Values estimated by a neural network for known or invented materials (not first-principles results).

Ge1 La2 Si2 (Cmcm, No. 63) by ML-r²SCAN -> reflectivity at 650 nm 53.9 %
Co1 O8 Te3 Zn1 (C2, No. 5) by ML-r²SCAN+U -> DOS effective mass m_d* of the conduction band 3.7 m₀
C17 Si15 (Pm, No. 6) by ML-r²SCAN -> cohesion energy 6.38 eV atom⁻¹
As4 Cd1 Ge1 In2 (I4̄2m, No. 121), Y_Cd, under the most favorable growth conditions for the defect by ML-r²SCAN+rVV10 with HSE06 band edges (remark: further charges may be stable) -> ΔE_f(q = 0) with the Fermi energy at the VBM 1.72 eV
Ba1 O7 P2 Pt1 (Pnma, No. 62) by ML-r²SCAN + spin-orbit coupling -> SOC-induced spin-splitting parameter α (conduction band) 0.0000 eV Å
intermetallic MgTi₃Cu₂Au₄ (I4/mmm, No. 139) by ML-r²SCAN -> interband imaginary permittivity ε″ at 5 eV 8.9
calcium magnesium hydride (Ca₂Mg₃H₁₀) (C2/m, No. 12) by ML-r²SCAN shifted to the HSE06 gap -> refractive-index anisotropy at 589 nm 0.027
Fe2ZnF12 (P-1), (012) surface, from the bulk band edges by ML-HSE06 -> electron affinity 7.98 eV
intermetallic SrLaMg₂Ir₂ (Immm, No. 71) by ML-r²SCAN (remark: probably metallic, and in good metals electrons carry most of the heat) -> minimal lattice thermal conductivity (k_min) 0.504 W/m-K
Ba3Y2O6 (Cmce) by ML-r²SCAN+rVV10 shifted to the HSE06 gap -> lowest photon energy with direct absorption coefficient α_dir ≥ 1 μm⁻¹ 4.64 eV
As1 K2 Mg2 N1 (P4mm, No. 99) by ML-r²SCAN+rVV10 -> ΔE(VB1–VB2) 0.000 eV
As1 Mg2 O6 Rb3 (C2/m, No. 12) by ML-r²SCAN shifted to the HSE06 gap -> α_dir(589 nm) 0.0 per μm
cobalt beryllium silicide (Co₂BeSi) (Fm3̄m, No. 225), V_Co×, in the cobalt-rich limit by ML-r²SCAN -> defect formation energy (no ionic relaxation) 1.36 eV
In3 N2 Pt2 (C2/m, No. 12) by ML-r²SCAN -> interband imaginary permittivity ε″ at 2 eV 10.5
silver zinc tin antimonide (AgZnSnSb) (P6₁, No. 169) by ML-r²SCAN -> volumetric mass density 7.20 g/cm^3
La6CdNi3Se8O3 (P3m1) by ML-r²SCAN+rVV10 -> D(E_F) 0.261 per eV per atom
Eu8 O7 Se1 Te4 (I4/mmm, No. 139) by ML-r²SCAN -> B/G 2.28
intermetallic Mg₅RhPd₄ (P4/mmm, No. 123) by ML-r²SCAN -> hyperbolic bandwidth 0.000 eV
Ga8 O28 Pb1 Si7 (P1, No. 1) by ML-r²SCAN, of the electrons alone, at long wavelengths -> index of refraction (n) 1.80
F6 Mg1 Si1 (P422, No. 89), T/K = 300 by ML-r²SCAN -> isochoric heat capacity per unit volume 2.74 MJ/(m³ K)
scandium aluminum nitride (ScAl₂N₃) (P6₃mc, No. 186) by ML-r²SCAN -> volume per atom 11.3 A^3/atom
MgZn5Cu14Ag5Sn (Imm2) by ML-r²SCAN -> real part of the dielectric constant at a wavelength of 633 nm -15.9
Bi2 Ge1 O5 (Pnnm, No. 58) by ML-r²SCAN -> stiffness matrix element C66 30.5 GPa
ZnCrTiSe3S (Pmm2) by ML-r²SCAN+rVV10 -> μ_0M 0.280 T
CaCr6SiO12 (I41/acd) by ML-r²SCAN+U -> spacing of the two lowest conduction bands in the spin channel of the CBM 0.00 eV
ruthenium gold phosphide (RuAu₃P₃) (P1̄, No. 2) by ML-r²SCAN -> imaginary relative permittivity (2nk) at 633 nm 19.6
intermetallic CoNi₄Pt (Cmmm, No. 65) by ML-r²SCAN -> maximum local spin magnetic moment μ_spin within a sphere 2.11 μB
Bi2 Dy4 F6 O3 S2 Te1 (Pmc2₁, No. 26) by ML-r²SCAN+rVV10 shifted to the HSE06 gap -> refractive index along the c axis at 589 nm 2.53
As3 Ca3 Pt1 Y1 (Cm, No. 8) by ML-r²SCAN -> interband imaginary permittivity ε″ at 5 eV 7.68
Al(111) [Fm3̄m] on an Ag₃PS₄(100) [Pmn2₁] substrate by ML-r²SCAN+rVV10 -> shortest distance across the interface 2.38 Å
Ga2 In6 Mg2 Ru4 Y5 Yb1 (P3m1, No. 156) by ML-r²SCAN -> reflectivity at 550 nm 52.1 %
Pd₄S(100) [P4̄2₁c] on a PbSiS₄(110) [I4₁/amd] substrate by ML-r²SCAN+rVV10 -> interface dipole -0.46 eV